Crystal, Space group, System, Theory, Remark, Result
Ag2InAlSe4, I-4, "N on Se's site, in the growth that favours it most", ML-r²SCAN+rVV10 with HSE06 band edges, further charges may be stable, midgap formation energy 2.94 eV
Ge2MoS7, C2/m, "interstitial copper (Cu_i), in the growth limit that most favours this defect", ML-r²SCAN+rVV10 with HSE06 band edges, further charges may be stable, midgap formation energy 0.34 eV
NiSi64, R-3m, aluminum atom occupying a silicon lattice site (Al_Si), "an ML model of the study of a defect (r²SCAN, against HSE06's band edges)", further charges may be stable, ΔHf of the defect at EF = E_VBM + Eg/2 in its most favorable growth limit 0.57 eV
Cu2Ga2SeS3, C2, "Zn on Cu's site, in the growth that favours it most", ML-r²SCAN with HSE06 band edges, further charges may be stable, midgap formation energy 0.49 eV